README: all listed values are machine-learned estimates of what the stated method would give and should not be cited as calculations or measurements. Some random noise has been added.

Method: ML-estimated DFT (r2SCAN); property: segregation energy (final minus initial energy as the dopant leaves the semiconductor interior for the best interface site); structure: an extra hydrogen atom between lattice sites at an interface site in the Hf$_{0.7}$Al$_{0.3}$O$_{1.59}$N$_{0.18}$/SiGe(100) stack (remark: an idealized interface; a learned potential made the glass); value: -1.26 eV.
Within the ML-estimated DFT (r2SCAN) approximation, the interfacial segregation energy for interstitial zinc at the buried interface of TaGe$_{2}$-covered Si(110) (remark: an idealized interface) takes the value -2.1 eV.
For a system consisting of Hf$_{2}$Cu (relaxed from COD 1524980) on Si(110) with a single tungsten interstitial at the interface (remark: an idealized interface), the ML-estimated DFT (r2SCAN) minimum segregation energy (interface minus semiconductor interior, at the most favourable site) is -3.3 eV.
When a single arsenic atom replacing Si placed at the NbB-on-Si(111) interface (remark: an idealized interface) is treated with ML-estimated DFT (r2SCAN), the best-site segregation energy is about -0.61 eV.
The ML-estimated DFT (r2SCAN) value of the interfacial segregation energy for an interstitial ruthenium atom at the interface that Si(100) forms with Pt$_{2}$Ge (Fe2P type) (remark: an idealized interface) is -2.45 eV.
With exchange and correlation described by ML-estimated DFT (r2SCAN), the bulk-to-interface segregation energy for tin substituting for Si at the boundary between SiGe(100) and a film of Gd$_{3}$Si$_{5}$ (remark: an idealized interface) is -0.3 eV.
Question: For the vanadium interstitial at the CaGe/SiGe(100) interface (remark: an idealized interface), what is the segregation energy per atom (most stable interface position minus a position inside the semiconductor) in ML-estimated DFT (r2SCAN)? Answer: -0.8 eV.
Method: ML-estimated DFT (r2SCAN); property: segregation energy (minimum dopant energy over interface sites minus its energy within the semiconductor); structure: one bismuth atom in place of a host Si atom sitting between the Sr$_{5}$Si$_{3}$ film and the SiGe(100) surface (remark: an idealized interface); value: -1.90 eV.
In the ML-estimated DFT (r2SCAN) description of substitutional antimony on the Ge site at the Ru/Ge(100) interface (remark: an idealized interface), the segregation energy (best interface site versus semiconductor bulk, negative values favour pile-up) is -0.9 eV.
ML-estimated DFT (r2SCAN) puts the segregation energy (dopant energy at the best interface site minus that inside the semiconductor) for substitutional arsenic at the interface that SiGe(110) forms with Pt (remark: an idealized interface) at -0.68 eV.
[ML-estimated DFT (r2SCAN)] The energy of segregation (dopant at the optimal interface site minus dopant in the semiconductor) for an interstitial nitrogen atom at the junction of TiPdGe and Si(100) (remark: an idealized interface) is -2.0 eV.
Question: For a substitutional antimony atom at the buried interface of HfRh-covered Si(111) (remark: an idealized interface), what is the segregation energy (best interface site versus semiconductor bulk, negative values favour pile-up) in ML-estimated DFT (r2SCAN)? Answer: about -1.12 eV.
The ML-estimated DFT (r2SCAN) result for the bulk-to-interface segregation energy of substitutional aluminum at the interface between Sn (white tin) and SiGe(110) (remark: an idealized interface) is about -0.58 eV.
Question: For the NiB/Ge(110) heterointerface hosting substitutional silicon on the Ge site (remark: an idealized interface), what is the segregation energy (final minus initial energy as the dopant leaves the semiconductor interior for the best interface site) in ML-estimated DFT (r2SCAN)? Answer: -0.2 eV.
ML-estimated DFT (r2SCAN) predicts the best-site segregation energy (interface minus semiconductor interior) for the PdSn$_{4}$ (relaxed from COD 1536196)/Si(110) heterointerface hosting nitrogen occupying one Si site (remark: an idealized interface) to be about -2.4 eV.
